## Al2 Mg2 Se3 Te2 (P3̄m1, No. 164)
ML-r2SCAN+rVV10 results
hole mass: 1.35 m_e

## VCuSi2 (I-4m2)
ML-r2SCAN results
shear modulus: 113 GPa

## neodymium orthoniobate (I4₁/amd, No. 141)
ML-HSE06 results
electronic permittivity: 3.52

## C₄H₂TeS₄ (P2₁/c, No. 14)
ML-r2SCAN+rVV10 results
electron effective mass: 1.92 m_e

## TiSb₂ on a diamond(111) substrate
ML-r2SCAN results
interface energy: 3.24 J/m²

## Ca2 Ge1 Mn2 O8 (Amm2, No. 38)
ML-r2SCAN results
remark: without LO-TO splitting
highest zone-center phonon: 781 cm-1

## F7 Li3 Zn2 (Cmc2₁, No. 36)
ML-TASK results
predicted band gap: 6.94 eV

## amorphous (Al₂O₃)₀.₉₂(La₂O₃)₀.₀₈
ML-r2SCAN+rVV10 results
remark: a learned potential made the glass
density: 3.52 g/cm³

## Ga₀.₅₆₂₅In₀.₄₃₇₅As/In₀.₉₃₇₅Al₀.₀₆₂₅As₀.₇₅P₀.₂₅ heterostructure on GaSb(001)
ML-HSE06+SOC results
remark: this method failed a lab check
hole barrier from the first layer into the second: 0.25 eV

## As3 Ba5 F1 (I4/mcm, No. 140), migration of the F interstitial, ion charge: -1, path: the easiest
ML-HSE06 on a learned potential's paths results
migration barrier: 0.56 eV

## β-In₀.₂₅Al₀.₇₅GaO₃/β-Ga₀.₇₅Al₁.₂₅O₃ heterostructure on β-AlIn₀.₂₅Ga₀.₇₅O₃(001)
an ML model of a dielectric-dependent hybrid+SOC results
remark: this method failed a lab check
hole barrier from the first layer into the second: 0.18 eV

## Hf₃Lu gate on a-HfO₂, interfacial oxygen 7 nm⁻²
ML-r2SCAN results
remark: a learned potential made the glass
unrelaxed work of separation: 3.34 J/m²